# Output of a DFT surrogate for known or invented materials (not first-principles results)

With ML-r2SCAN+U, we obtain for MoO4Si (space group I41/a) an energy of formation of -2.44 eV/atom.
With ML-r²SCAN, we obtain for Mg3Ga7Ag8Rh15 (space group Aea2) a plasma frequency of 4.01 eV.
With ML-r2SCAN+rVV10 with HSE06 band edges, we obtain for SnSe (010) [Cmcm] grown on AuI (001) [P42/ncm] a valence offset (film less substrate) of 0.88 eV.
With ML-r²SCAN, we obtain for B2BiLaO6 (space group R-3) a hole mass of 2.26 m_e.
Calculations on Mg5Ga2As6 (space group Cm) with ML-r²SCAN yield an energy of formation of -0.55 eV/atom.
Calculations on the (100) surface of PtAs4 (space group P21/c) with ML-r2SCAN+rVV10 yield a work function of 4.97 eV.
Calculations on nitrogen diffusion via vacancies in N3Ti2 (space group Pnma) (path: the easiest) with ML-r2SCAN on a learned potential's paths yield a migration barrier of 1.02 eV.
With ML-r²SCAN, we obtain for Ag5S6Sr2Y (space group P2/c) (temperature: 300) a mean lattice thermal conductivity with one isotope of each element at 300 K by the Boltzmann equation in r2SCAN of 0.57 W/(m K).